Rough figures, taken from calculations and perturbed at random

With approximate HSE06 hybrid DFT, we obtain for a tantalum–aluminum defect pair (Ta_Hf–Al_Hf) in polar orthorhombic HfO₂ (Pca2₁) (remark: the host may rearrange around Al_Hf(+1)) an E_bind ((Al_Hf-Ta_Hf)²⁺ formed from Al_Hf⁺ + Ta_Hf⁺, energy released on pairing) of 0.07 eV.

Calculations on interstitial silver (Agᵢ) diffusion in GaN (charge state +1) with approximate r2SCAN meta-GGA yield an E_mig within the (0 0 1) plane of 0.38 eV.

Calculations on a vacancy–oxygen defect pair (V_C–O_C) in 4H-SiC (P6₃mc) with approximate HSE06 hybrid DFT yield an E_bind ((O_C-V_C)⁴⁺ formed from O_C²⁺ + V_C²⁺, energy released on pairing) of -1.36 eV.

Calculations on an antimony–arsenic defect pair (Sb_Si–As_Si) in Si with approximate HSE06 hybrid DFT yield a (+/0) donor level above the valence band of 0.54 eV.